Estimated by a model fitted to DFT

GeO2, mobile interstitial Fe, q = +1, α-quartz by estimated r2SCAN -> migration barrier 0.23 eV
ZrO2 [P42/nmc], diffusing S interstitials in charge state -2, tetragonal by ML-predicted r2SCAN -> long-range migration barrier 1.31 eV
HfO2, N in interstitial configuration with charge +3, monoclinic by ML-estimated r2SCAN -> migration barrier 1.84 eV
YF3 [Pnma], migration of interstitial B, orthorhombic, charge -1 by ML-predicted HSE06 -> migration energy 1.26 eV
CdTe [F-43m], interstitial Mo atoms, q = +2, zinc-blende by ML-r2SCAN -> diffusion barrier 0.97 eV
4H-SiC, O in interstitial configuration [+2] by estimated r2SCAN -> migration enthalpy 2.9 eV
LiTaO3 [R3c], S_O with a neighbouring V_O in the 0 charge state, rhombohedral by estimated HSE06 -> migration barrier 3.94 eV
wurtzite ZnO, Nb_int in charge state +3 by ML-r2SCAN -> migration barrier 1.16 eV
silicon, N on Si moving with a neighbouring V_Si in the -2 charge state by ML-estimated r2SCAN -> long-range migration barrier 2.5 eV
Al2O3 [R-3c], migration of interstitial Cu, corundum, charge 0 by ML-predicted r2SCAN -> migration barrier 1.45 eV
bixbyite In2O3, Br_O–V_O complex, q = +1 by ML-predicted HSE06 -> rate-limiting migration barrier 2.8 eV
Sc2O3 [Ia-3], interstitial Br diffusion, bixbyite, charge +3 by surrogate r2SCAN -> activation energy for migration 1.95 eV
CaF2, +4 state of Zr(i), fluorite-type by surrogate r2SCAN -> hopping barrier for long-range diffusion 3.02 eV